A fitted model's guesses for possibly hypothetical materials

Calculations on BaSrMgBrF5 in C2 with ML-HSE06 hybrid DFT yield an optical permittivity ε_opt of 2.48.
With ML-r2SCAN meta-GGA, we obtain for triclinic NbAsO4·H2O in P-1, no. 2 an optical permittivity ε_opt of 3.59.
With ML-r2SCAN meta-GGA, we obtain for monoclinic Ga7La2N12Y3 in P21/c, no. 14 an electronic contribution to the dielectric constant from r2SCAN of 6.65.
Calculations on trigonal BrCrSe in P3m1, no. 156 with ML-r2SCAN+rVV10 and HSE06 yield an optical permittivity ε_opt of 6.62.